Estimates, from a fitted model

For each compound: ML-estimated fundamental band gap [eV]; ML-estimated volume per atom [Å³ per atom]; ML-estimated total thermal conductivity [W/(m K)]; ML-estimated Debye temperature [K]
Nd1.86Mn0.14O3 3.40, 15.60, 2.58, 380
Bi2Te2MoO10 3.01, 14.66, 1.03, 260
BaSi0.4Ru0.6F6 2.63, 14.23, 1.18, 290
C0.3Si0.7 1.34, 13.24, 60, 850
AlW0.3Mo0.7P2O9 (P4/ncc) 2.72, 13.12, 3.88, 410
La3ScAl4O12 5.95, 10.74, 5.1, 600
K4Hf3Te14 0.92, 33.9, 0.89, 160
GaFePO 0.75, 13.63, 6.8, 410
Cs4SnI6 3.06, 49.9, 0.315, 98
Al(BrO3)3 5.26, 14.52, 2.34, 290
Cs2Sn2Hg3S8 2.60, 29.4, 0.489, 150
Nb2LiSbS10 1.57, 22.3, 1.34, 250
Ba3S3BrO8 5.07, 17.92, 1.60, 270
Li2PrCl5O15 7.01, 14.33, 1.36, 280
La2MgS4 2.87, 23.4, 1.51, 290
La2Ca2Ge4TeO16 4.38, 13.64, 1.80, 400
CsCe2Ag3S5 1.78, 25.0, 0.71, 210
NiSiS 0.71, 14.12, 8.5, 520
Cd2GaAgO4 1.82, 14.53, 4.05, 240
Al2Cd3Te6 2.09, 32.2, 1.23, 170
SrBiHO2 1.68, 17.26, 2.77, 220
BaSnS3 1.69, 24.7, 1.02, 270
AlV3.9Nb0.1Se8 (F-43m) 0.21, 19.90, 1.92, 290
Li0.97Zn0.03Pt1.95Al0.05N3 (Cmc21) 0.90, 11.38, 19.7, 340
Zn0.06Cd0.94Ag2SnS4 1.82, 24.2, 0.93, 210
In0.997B0.003N 0.78, 15.25, 77, 390
Yb0.5Y0.5NiO3 0.64, 10.56, 3.66, 480
In0.5P0.79Ga0.21As0.5 0.92, 22.1, 2.68, 280
Nd2FeCrO6 1.88, 11.64, 4.00, 490
LiSnAsS4 2.09, 22.8, 1.13, 230
Co0.3Yb0.7VO4 (I41/amd) 3.05, 12.80, 3.07, 420
Ba3Sn0.7Bi2.3Se8 0.73, 30.6, 0.424, 180